Throughout this document, values are a machine-learned model's estimates of what the named functional would produce, not calculations or measurements. Some random noise has been added.

Here the attachment energy (one extra neutral interstitial joining a neutral cluster, positive if bound) for Ni at an interstitial site trapped by a cluster of one Sn substituted next to a vacancy in silicon-I is given by surrogate DFT-HSE06 as 2.8 eV.
For the overall cluster binding energy (all species neutral, positive when more stable than the fully separated parts) for the vacancy-centred Te2CV cluster in diamond cubic Si, the surrogate DFT-HSE06 value is 6.8 eV.
The surrogate DFT-HSE06 data give the total neutral-cluster binding energy for the NGaV complex in diamond-cubic germanium as 2.53 eV.
Property: binding energy (positive if they attract) (between neutral defects); system: Cr on Ge's site next to interstitial B in diamond-cubic Ge (Fd-3m); surrogate DFT-HSE06 value: 2.80 eV.
Going by surrogate DFT-HSE06, the complex binding energy for neutral pair from neutral constituents (energy cost of separating the pair) for the (Cl(i) + Sr(Ge)) complex in diamond-cubic germanium (Fd-3m) should be 1.82 eV.
The predicted binding energy of the added interstitial for an extra Mn atom between lattice sites trapped by the vacancy-centred AlV cluster in diamond-cubic Ge (Fd-3m) (remark: all defects neutral), using surrogate DFT-HSE06, is 3.1 eV.
The pair binding energy (neutral defects, isolated defects minus complex) for Se on Ge's site next to interstitial S in zinc-blende SiGe (F-43m, an ordered alloy), according to surrogate DFT-HSE06, is 1.7 eV.
With the surrogate DFT-HSE06 functional, the total association energy (energy released when the vacancy and all dopants come together, all species neutral) for a cluster of one Sn and three Sb substituted next to a vacancy in diamond-cubic Ge (Fd-3m, no. 227) works out to about 5.0 eV.
For the trap binding energy (last interstitial only, all species neutral, positive if trapped) for the complex formed when a single Au interstitial joins a vacant site bordered by two Mg in substitutional positions in diamond-cubic germanium, the surrogate DFT-HSE06 value is 3.4 eV.
The surrogate DFT-HSE06 prediction for the complex binding energy (energy released on pairing) for neutral pair from neutral constituents of substitutional Cd on the Si site neighboring substitutional Sc on the Ge site in zinc-blende Si0.5Ge0.5 (an ordered alloy) is about 1.3 eV.
Surrogate DFT-HSE06 binding energy (neutral defects, positive if bound) for a Cr-for-Ge substitution complexed with a Co-for-Si substitution in zincblende Si$_{0.5}$Ge$_{0.5}$ (#216, ordered alloy phase): 1.2 eV.
Based on surrogate DFT-HSE06, the cumulative binding energy for the dopant-decorated vacancy B2AlV in germanium (Ge) (remark: all defects neutral) is estimated at about 0.7 eV.
Estimated total neutral-cluster binding energy for a single MgZn2V defect in germanium (surrogate DFT-HSE06): about 3.6 eV.
Turning to an extra Au atom between lattice sites added to the vacancy-centred N3V cluster in diamond cubic Si (Fd-3m), the surrogate DFT-HSE06 sequential binding energy (energy with which the preformed neutral cluster holds one further neutral interstitial) amounts to 3.43 eV.
